# Estimates from a network trained on simulations for possibly hypothetical materials (not calculations)

We ran an ML model of a dielectric-dependent hybrid + SOC on the interface of β-AlIn0.25Ga0.75O3 with β-Lu2O3 grown on β-AlGaO3(001) (remark: this method failed a lab check) and found that its CBM of the second layer relative to the first layer is 1.22 eV.
We ran ML-HSE06 on Hf2TiSe4 (hafnium titanium selenide) (space group C2/m) and found that its estimated band gap is 0.00 eV.
When MgHg2CdTe4 (magnesium mercury cadmium telluride) (space group I-42m) is calculated with ML-r²SCAN+rVV10, the mean κ_lat at 300 K with no phonon–isotope scattering (r2SCAN phonon BTE) is 0.72 W/m-K.
When B2GaO6Ru (space group R-3) is calculated with ML-r²SCAN+U, the modulus of rigidity is 109 GPa.